{"compound": "ferroelectric orthorhombic ZrO₂(110)/monoclinic ScAl₃N₄(010) [wurtzite (11-20)] interface", "method": "ML-r²SCAN+rVV10 with HSE06 band edges", "VBO (film − the substrate) [eV]": -1.48}
{"compound": "orthorhombic K₂PtS₂(011)/GaSe(0001) (P6₃/mmc) interface", "method": "ML-r²SCAN+rVV10 with HSE06 band edges", "VBO (film − the substrate) [eV]": 1.12}
{"compound": "β-PbF₂(111)/monoclinic Nb₂O₅(100) interface", "method": "ML-r²SCAN+rVV10 with HSE06 band edges", "VBO (film − the substrate) [eV]": 0.14}
{"compound": "rhombohedral SrZrN₂(101̄4)/tetragonal KInTe₂(100) interface", "method": "ML-r²SCAN+rVV10 with HSE06 band edges", "VBO (film − the substrate) [eV]": 1.38}
{"compound": "cubic NaCl(100)/tetragonal SnO₂(101) interface", "method": "ML-r²SCAN+rVV10 with HSE06 band edges", "VBO (film − the substrate) [eV]": -0.31}
{"compound": "tetragonal BaWO₄(001)/ferroelectric orthorhombic HfO₂(110) interface", "method": "ML-r²SCAN+rVV10 with HSE06 band edges", "VBO (film − the substrate) [eV]": -0.98}
{"compound": "α-BaCu₂S₂(001)/zinc-blende ZnTe(110) interface", "method": "ML-r²SCAN+rVV10 with HSE06 band edges", "VBO (film − the substrate) [eV]": 0.17}
{"compound": "anti-Ruddlesden–Popper Ca₄Bi₂O(001)/trigonal Si₃N₄(101̄0) interface, fit 2", "method": "ML-r²SCAN+rVV10 with HSE06 band edges", "VBO (film − the substrate) [eV]": 3.01}
{"compound": "tetragonal InGaP₂(100) [zincblende (110)]/β-TeO₃(123̄2) interface", "method": "ML-r²SCAN+rVV10 with HSE06 band edges", "VBO (film − the substrate) [eV]": 2.65}
{"compound": "tetragonal AgIn₅Se₈(001)/tetragonal InGaSb₂(100) [zincblende (110)] interface", "method": "ML-r²SCAN+rVV10 with HSE06 band edges", "VBO (film − the substrate) [eV]": -1.16}
{"compound": "P63/mmc K3Sb(10-11) on P-6m2 GaSe(0001)", "method": "ML-r²SCAN+rVV10 with HSE06 band edges", "VBO (film − the substrate) [eV]": 1.46}
{"compound": "trigonal BaMg₂As₂(0001)/trigonal SiO₂(011̄1) interface", "method": "ML-r²SCAN+rVV10 with HSE06 band edges", "VBO (film − the substrate) [eV]": 4.30}
{"compound": "tetragonal AgIn₅Se₈(001)/cubic InP(100) interface, fit 2", "method": "ML-r²SCAN+rVV10 with HSE06 band edges", "VBO (film − the substrate) [eV]": -1.17}
{"compound": "trigonal ZrS₂(0001)/trigonal Ge₂As₂Te₅(0001) interface", "method": "ML-r²SCAN+rVV10 with HSE06 band edges", "VBO (film − the substrate) [eV]": -1.43}
{"compound": "P63/mmc MnTe(10-10) on I4/mmm Ca4Bi2O(001)", "method": "ML-r²SCAN+rVV10 with HSE06 band edges", "VBO (film − the substrate) [eV]": -1.06}
{"compound": "rhombohedral Ca₂AsI(101̄4)/tetragonal SnO₂(110) interface, fit 2", "method": "ML-r²SCAN+rVV10 with HSE06 band edges", "VBO (film − the substrate) [eV]": 2.97}